Machine-learning estimates, not calculations

Q: What does ML-estimated r2SCAN+rVV10 give for Fm-3m Al(111) on Pm-3m Ni3Si(111)?
A: The work per unit area to separate the interface into two free surfaces is 3.46 J/m2.